crystal, theory, valence band lineup (film measured from the substrate) [eV]
Ge (111) (Fd3̄m) covered by GeS₂ (001) (P2₁/c), ML-r2SCAN+rVV10 with HSE06 band edges, -2.2
ThS₂ (100) (Pnma) covered by Cu₂SiSe₃ (010) (Cc), ML-r2SCAN+rVV10 with HSE06 band edges, 1.1
HfS₃ (001) (P2₁/m) covered by BeSe (110) (F4̄3m), ML-r2SCAN+rVV10 with HSE06 band edges, 0.4
F-43m BP(110) on I4mm Pb2ZrTiO6(110) [perovskite (100)], ML-r2SCAN+rVV10 with HSE06 band edges, 1.6
TiS₂ (0001) (P3̄m1) covered by Zn₂SnO₄ (001) (Imma) [spinel (100)], ML-r2SCAN+rVV10 with HSE06 band edges, -0.9
Pnma GeSe(100) on Pnma SrGe2O5(100), ML-r2SCAN+rVV10 with HSE06 band edges, 2.5
NaI (110) (Fm3̄m) covered by LuNbO₄ (010) (C2/c), ML-r2SCAN+rVV10 with HSE06 band edges, -2.1
FeP₂ (101) (Pnnm) covered by CrN (100) (Fm3̄m), ML-r2SCAN+rVV10 with HSE06 band edges, -0.2